{"compound": "Sn4Ge4Te6SeS", "space_group": "#160", "system": "neutral tellurium vacancy (V_Te), Te-rich", "method": "ML-r2SCAN+rVV10", "defect formation enthalpy ΔHf [eV]": 1.85}
{"compound": "Zr6Cu7Al16", "space_group": "Fm-3m", "system": "neutral Al vacancy, Al-rich", "method": "ML-DFT (r2SCAN)", "defect formation enthalpy ΔHf [eV]": 1.57}
{"compound": "AgAlTe2", "space_group": "#115", "system": "neutral silver vacancy (V_Ag), Ag-rich", "method": "ML-DFT (r2SCAN)", "defect formation enthalpy ΔHf [eV]": 0.20}
{"compound": "TiSi2O6", "space_group": "Pnnm", "system": "neutral O vacancy, O-rich", "method": "ML-DFT (r2SCAN)", "defect formation enthalpy ΔHf [eV]": 5.46}
{"compound": "WNiPd", "space_group": "#15", "system": "neutral nickel vacancy (V_Ni), Ni-rich", "method": "ML-DFT (r2SCAN)", "defect formation enthalpy ΔHf [eV]": 2.11}
{"compound": "Ba2In", "space_group": "#166", "system": "neutral barium vacancy (V_Ba), Ba-rich", "method": "ML-r2SCAN+rVV10", "defect formation enthalpy ΔHf [eV]": 1.34}
{"compound": "MnFeSiO5", "space_group": "#2", "system": "neutral oxygen vacancy (V_O), O-rich", "method": "ML-r2SCAN+U", "defect formation enthalpy ΔHf [eV]": 3.11}
{"compound": "La8V6O19", "space_group": "#47", "system": "neutral vanadium vacancy (Vac_V), V-rich", "method": "ML-DFT (r2SCAN)", "defect formation enthalpy ΔHf [eV]": 1.07}